Estimated by a model fitted to DFT

When Ni3B (001)/SrSn (010) is calculated with ML-estimated r2SCAN+rVV10, the work of separation (WoS) is 2.1 J/m2.
We ran ML-estimated r2SCAN+rVV10 on Ag(111) on MoSi-ended Mo3Si(001) (A15 structure) (remark: this method has passed no lab check, and failed one on pairs that react) and found that its interfacial cleavage energy is 2.5 J/m2.
We ran ML-estimated r2SCAN+rVV10 on RuAl (100)/Hf3Te2 (001) and found that its work of separation (WoS) is 2 J/m2.
We ran ML-estimated r2SCAN+rVV10 on Im-3m Ta(110) on P63/mmc MoS2(0001) (remark: this method failed a lab check: work of separation) and found that its work of separation (WoS) is 1.8 J/m2.
When Pna21 CdP2(010) on Pnna GeAsSe(001) is calculated with ML-estimated r2SCAN+rVV10, the work of separation (WoS) is 0.4 J/m2.
We ran ML-estimated r2SCAN+rVV10 on Ag (110)/Ta (111) and found that its work of separation (WoS) is 3.3 J/m2.
When ScGe2 (001)/Sb2S3 (100) is calculated with ML-estimated r2SCAN+rVV10 (remark: this method failed a lab check: work of separation), the work of separation (WoS) is 1 J/m2.
We ran ML-estimated r2SCAN+rVV10 on I41/amd TaBO4(100) on F-43m YNiSb(110) and found that its work of separation (WoS) is 1.3 J/m2.
When Pnma NiGe(101) on R-3m Th3N4(0001) is calculated with ML-estimated r2SCAN+rVV10 (remark: this method failed a lab check: work of separation), the work of separation (WoS) is 1.8 J/m2.
We ran ML-estimated r2SCAN+rVV10 on LaSb (100)/DyNiSb (110) (remark: this method failed a lab check: work of separation) and found that its work of separation (WoS) is 1.3 J/m2.
We ran ML-estimated r2SCAN+rVV10 on Pm-3n W(110) on Pnma Ni2Si(100) and found that its work of separation (WoS) is 5 J/m2.
When P63mc ZnS(0001)A [4H polytype] on P-3m1 HfS2(0001) is calculated with ML-estimated r2SCAN+rVV10, the work of separation (WoS) is 0.1 J/m2.
When Pd13Te3 (100)/Ta (100) is calculated with ML-estimated r2SCAN+rVV10, the work of separation (WoS) is 5.4 J/m2.
When MgSc2S4 (110)/NaO (10-10) is calculated with ML-estimated r2SCAN+rVV10, the work of separation (WoS) is 1.3 J/m2.
When Fd-3m ZrW2(110) on I4/mcm Mo2B(101) is calculated with ML-estimated r2SCAN+rVV10, the work of separation (WoS) is 6.7 J/m2.
When NaI (100)/Sr4As2O (001) is calculated with ML-estimated r2SCAN+rVV10, the work of separation (WoS) is 0.4 J/m2.
When Fm-3m Pd(110) on Cmc21 HfGeTe4(010) is calculated with ML-estimated r2SCAN+rVV10 (remark: this method failed a lab check: work of separation), the work of separation (WoS) is 1.9 J/m2.
We ran ML-estimated r2SCAN+rVV10 on V3Sn (110)/Re (10-10) and found that its work of separation (WoS) is 5.9 J/m2.
When V (110)/AgInS2 (101) is calculated with ML-estimated r2SCAN+rVV10 (remark: this method failed a lab check: work of separation), the work of separation (WoS) is 3.1 J/m2.
When CuPd (110) in contact with C49-structured TiSi2 (111) is calculated with ML-estimated r2SCAN+rVV10 (remark: this method has passed no lab check, and failed one on pairs that react), the interfacial cleavage energy is 3.5 J/m2.
When Co2MnGa (100)/Cs (110) is calculated with ML-estimated r2SCAN+rVV10, the work of separation (WoS) is 1 J/m2.
We ran ML-estimated r2SCAN+rVV10 on CuPd (110) in contact with AlN (10−10) (remark: this method failed its lab check) and found that its interfacial cleavage energy is 2.5 J/m2.
We ran ML-estimated r2SCAN+rVV10 on Zr5Si3 (10-10)/RbAu (110) (remark: this method failed a lab check: work of separation) and found that its work of separation (WoS) is 1.6 J/m2.
We ran ML-estimated r2SCAN+rVV10 on MgAl2C2 (10-11)/ZnSiO3 (110) and found that its work of separation (WoS) is 1.6 J/m2.
We ran ML-estimated r2SCAN+rVV10 on Pm-3m TiTc(100) on P-3m1 BaMg2Sb2(0001) (remark: this method failed a lab check: work of separation) and found that its work of separation (WoS) is 2.1 J/m2.
When Pt (111)/ZrB12 (111) is calculated with ML-estimated r2SCAN+rVV10, the work of separation (WoS) is 4.9 J/m2.
When Cu (110)/NbO (100) is calculated with ML-estimated r2SCAN+rVV10, the work of separation (WoS) is 3.1 J/m2.
We ran ML-estimated r2SCAN+rVV10 on Pt2Si (112)/CrB (010) and found that its work of separation (WoS) is 3.7 J/m2.
When Th (110)/Nb (110) is calculated with ML-estimated r2SCAN+rVV10, the work of separation (WoS) is 2.9 J/m2.
We ran ML-estimated r2SCAN+rVV10 on TaP (001)/rhombohedral GeTe (11-20) (remark: this method failed a lab check: work of separation) and found that its work of separation (WoS) is 2.7 J/m2.
We ran ML-estimated r2SCAN+rVV10 on BaAgSb (10-10)/Ac2O3 (01-11) and found that its work of separation (WoS) is 0.4 J/m2.
When Pm (0001)/Ni (111) is calculated with ML-estimated r2SCAN+rVV10, the work of separation (WoS) is 3.6 J/m2.